Estimates for ideal, clean interfaces

cubic Pd (110) covered by cubic V3Si (100)
functional: ML-r²SCAN+rVV10
interfacial work of separation: 4.92 J/m2

orthorhombic NiSi (111) covered by tetragonal V8N (110)
functional: ML-r²SCAN+rVV10
interfacial work of separation: 4.84 J/m2

Ibam Ba2ZnSb2(110) on C2/c PrNbO4(22-1)
functional: ML-r²SCAN+rVV10
interfacial work of separation: 0.65 J/m2

R-3m KYS2(0001) on I222 Ag2BaSnS4(010)
functional: ML-r²SCAN+rVV10
interfacial work of separation: 0.27 J/m2

Fd-3m LiGa(100) on Pa-3 PtAs2(100)
functional: ML-r²SCAN+rVV10
remark: this method failed a lab check: work of separation
interfacial work of separation: 1.8 J/m2

orthorhombic ZrGe (010) covered by hexagonal PtSn (10-10)
functional: ML-r²SCAN+rVV10
interfacial work of separation: 1.78 J/m2

Fm-3m Ca(100) on P63/mmc MnTe(10-12)
functional: ML-r²SCAN+rVV10
remark: this method failed a lab check: work of separation
interfacial work of separation: 1.41 J/m2

cubic GeTe (110) covered by tetragonal TiAlN2 (001) [rock salt (100)]
functional: ML-r²SCAN+rVV10
remark: this method failed a lab check: work of separation
interfacial work of separation: 1.39 J/m2

Fddd Ag2SO4(001) on Pnna BiTaO4(010)
functional: ML-r²SCAN+rVV10
interfacial work of separation: 0.38 J/m2

P63/mmc Ru(0001) on R-3m KTbS2(10-14)
functional: ML-r²SCAN+rVV10
remark: this method failed a lab check: work of separation
interfacial work of separation: 1.67 J/m2

orthorhombic ZrPtGe (001) covered by cubic Al (110)
functional: ML-r²SCAN+rVV10
interfacial work of separation: 3.3 J/m2